A fitted model's guesses for known or invented materials (not calculations)

Calculations on the La2O2Te(103)/LiO(10-10) interface with ML-r²SCAN+rVV10 (remark: this method failed a lab check) yield an interfacial work of separation of 0.69 J/m^2.